Machine-learning estimates, not calculations

formula  space group  system  theory  result
Cu2O  -  Sn_int^+4, cuprite  surrogate r2SCAN  activation energy for migration 1.25 eV
4H-carborundum  P63mc, No. 186  interstitial vanadium diffusion, q = +2  surrogate DFT-r2SCAN  migration barrier 2.92 eV
LaAlO3  R-3c  B interstitial, q = -1, rhombohedral  ML-predicted r2SCAN  long-range migration barrier 1.84 eV
GeO2  -  Mo on interstitial sites, q = +1, rutile  ML-estimated r2SCAN  migration enthalpy 1.44 eV
Y3Al5O12  -  Cr(i)(+3), garnet  ML-r2SCAN  kinetic barrier to long-range diffusion 1.17 eV
BeO  P63mc  Hf migration by the interstitial mechanism, wurtzite, charge +4  surrogate r2SCAN  migration barrier 3.03 eV
AlN  -  N-site Te with an adjacent N vacancy [+2], wurtzite  ML-estimated HSE06  energy barrier for diffusion (excluding formation) 4.94 eV
ZnSe  F-43m  Cr(i) with charge +3, zinc-blende  estimated r2SCAN  migration barrier 1.18 eV
bixbyite Y2O3  -  mobile interstitial Si, q = -2  surrogate r2SCAN  hopping barrier for long-range diffusion 1.69 eV
InP  F-43m  C hopping via vacancies, zinc-blende, on P's site, paired with a vacancy of P, charge 0  surrogate r2SCAN  diffusion barrier 2.12 eV
cubic BN  -  Cd_B–V_B pair [-4]  ML-r2SCAN  migration barrier 3.37 eV
GaN  -  0 state of W(Ga) diffusing via V(Ga), wurtzite  estimated HSE06  activation energy for migration 3 eV